Properties predicted by machine learning for possibly hypothetical materials (not simulated directly):

With ML-r2SCAN meta-GGA, we obtain for a crystalline Ti₃Ir/a-HfO₂ stack (remark: a learned potential made the glass; this method failed a lab check) an effective work function of 3.7 eV.